Surrogate-model predictions

[ML-r2SCAN+rVV10] Fm-3m HfN(100) on P4/mbm Hf3Si2(111): ideal work of separation = 2.64 J m-2
[ML-r2SCAN+rVV10] monoclinic ZnAs2 (100) on top of rhombohedral NaInSe2 (01-12): ideal work of separation = 0.51 J m-2
[ML-r2SCAN+rVV10] R-3c CaCO3(10-14) on F-43m ZnS(110): ideal work of separation = 0.43 J m-2
[ML-r2SCAN+rVV10] Td-TaIrTe4 (001) on top of hexagonal NiSb (10-11): ideal work of separation = 1.2 J m-2